Learned estimates of DFT results for possibly hypothetical materials

ML-DFT (r2SCAN) run on Ti (space group P63/mmc), dilute Cu solute finished: E_sol relative to the pure solute element = 0.4 eV
an ML model of a dielectric-dependent hybrid + SOC run on BiAl0.75Lu0.25O3/SrTiO3 on GdScO3(001) (remark: this method failed a lab check) finished: hole barrier from the first layer into the second layer = 0.3 eV
ML-r2SCAN+D3 run on amorphous As34Si6Te48Se12 (remark: a learned potential made the glass) finished: estimated electronic gap not counting tail states = 1.2 eV
ML-DFT (r2SCAN) run on hexagonal PtIr7Li8 (space group #187) finished: intrinsic resistivity at 300 K = 9 μΩ cm
ML-DFT (r2SCAN) run on TaNb4Al (space group C2/m), (001) surface finished: γ_surf = 2.2 J m-2
ML-hybrid DFT (HSE06) run on tetragonal PdCo4OF11 (space group #139) finished: high-frequency dielectric constant ε∞ = 3.2
ML-r2SCAN+rVV10 run on rhombohedral SnCeO4 (01-12) surface (space group #166) finished: ionization potential (IP) = 7.0 eV
ML-r2SCAN with HSE06 band edges run on β-Ga2O3(-201) covered by RhIn (remark: this method failed a lab check) finished: n-type barrier height = 0.7 eV
ML-r2SCAN+rVV10 run on cubic ordered Nb0.25Ta0.75 (210) surface (space group #225) finished: vacuum work function = 4.1 eV
ML-r2SCAN+U run on triclinic In4Ge3O12 (space group #2), at 300 kelvin finished: isotopically pure lattice thermal conductivity = 4 W m-1 K-1
ML-r2SCAN+rVV10 with HSE06 band edges run on dysprosium oxide (110)/copper gallium diselenide (110) heterojunction (remark: 4f levels left out) finished: hole barrier from the film into the substrate = -2.7 eV
ML-DFT (r2SCAN) run on orthorhombic TiLa2N3 (130) surface (space group #71) finished: vacuum work function = 2.2 eV
ML-r2SCAN+rVV10 run on tetragonal TaCu2YSe4 (101) surface (space group #111), from the bulk band edges finished: ionization potential (IP) = 4.7 eV
ML-r2SCAN+rVV10 with HSE06 band edges run on Fd-3m SrPd2(100) on Pm-3m BaZrO3(100) (remark: this method failed a lab check) finished: n-type barrier height = 0.7 eV
ML-DFT (r2SCAN) run on amorphous tantalum-nickel-boron (18 at.% Ta, 9 at.% Ni and 73 at.% B) (remark: a learned potential made the glass) finished: formation energy per atom = -0.2 eV/atom
ML-DFT (r2SCAN) run on monoclinic Pb12GaAl7Mg12O48 (space group #3) finished: low-frequency dielectric constant = 14
ML-HSE06 + SOC run on interface of GaAs1−xPx (x = 0.125) with InxAl1−xAs (x = 0.625) (substrate: InP(001)) (remark: this method failed a lab check) finished: hole barrier from the first layer into the second layer = 0.3 eV
ML-DD-r2SCANH with spin-orbit coupling run on trigonal Mo3Fe22Al6O42 (space group #150) finished: estimated VBM–CBM gap = 1.6 eV
ML-r2SCAN+rVV10 run on MgTe2O5 (space group C2/c) finished: effective hole mass = 1.3 mₑ
ML-r2SCAN+rVV10 run on CuC3NF4S bilayer (remark: this method failed a lab check) finished: work of separation = 0.19 J m-2
ML-hybrid DFT (HSE06) run on trigonal InCoAgF6 (space group #163) finished: high-frequency dielectric constant ε∞ = 2.3
ML-DFT (r2SCAN) run on monoclinic Al2Be4MgGe2N8 (space group #12) finished: electron effective mass = 0.4 mₑ
ML-hybrid DFT (HSE06) run on orthorhombic SnSrAs2 (space group #29) finished: estimated VBM–CBM gap = 1.0 eV
ML-DFT (r2SCAN) run on monoclinic Y5Ba3B3P2O20 (space group #9) finished: high-frequency dielectric constant ε∞ = 3.3